These calculated values have been blurred a little, so none is exact

## monoclinic HfO2 (P21/c), Ba on Hf's site next to C on O's site
approximate HSE06 results
remark: Ba_Hf–C_O(-2) has rearranged away from the named sites; the host may rearrange around Ba_Hf–C_O(-2)
(2-/4-) defect level above the top of the valence band: 4.5 eV

## HfZrO4 (HZO) (Pc, monoclinic), Va_O–Ta_Hf complex, atomically ordered alloy
approximate HSE06 results
(0/-) defect level above the top of the valence band: 5.38 eV

## rhombohedral LaAlO3 (R-3c), N on O's site next to N on O's site
approximate HSE06 results
(3+/2+) defect level above the top of the valence band: 1.23 eV

## wurtzite aluminum nitride, Va_Al–Ge_Al complex
approximate HSE06 results
(2+/+) defect level above the top of the valence band: 0.3 eV

## bixbyite indium oxide, N_O–Ga_In complex
approximate HSE06 results
remark: the host may rearrange around Ga_In–N_O(+4)
(4+/3+) defect level above the top of the valence band: 1.34 eV

## wurtzite gallium nitride, O_N–Li_Ga complex
approximate HSE06 results
(+/0) defect level above the top of the valence band: 0.16 eV

## monoclinic zirconia (P21/c, monoclinic), Sc_Zr–N_O complex
approximate HSE06 results
remark: the host may rearrange around N_O–Sc_Zr(+3)
(3+/2+) defect level above the top of the valence band: 1.44 eV

## α-germanium, point defect Va_Ge
approximate HSE06 results
(2-/3-) defect level above the top of the valence band: 1.02 eV

## 4H-silicon carbide (P63mc, hexagonal), O_i–Sc_Si complex
approximate HSE06 results
remark: at or just beyond a band edge in HSE06
(2+/+) defect level above the top of the valence band: 0.01 eV

## sphalerite-type cadmium telluride, Na_Cd–Na_Cd complex
approximate HSE06 results
remark: a lower state of Na_Cd–Na_Cd(0) may be missing
(0/2-) defect level above the top of the valence band: 0.22 eV

## α-alumina, Cl_O–C_O complex
approximate HSE06 results
remark: C_O–Cl_O(+4) may not be converged; the host may rearrange around C_O–Cl_O(+3); the host may rearrange around C_O–Cl_O(+4)
(4+/3+) defect level above the top of the valence band: 1.32 eV

## h-boron nitride, Va_B–Be_B complex
approximate HSE06 results
remark: Be_B–v_B can rearrange into a lower defect
(-/2-) defect level above the top of the valence band: 3.33 eV

## quartz (silica) (P3221, trigonal), Al_Si–Al_Si complex
approximate HSE06 results
(0/-) defect level above the top of the valence band: 1.08 eV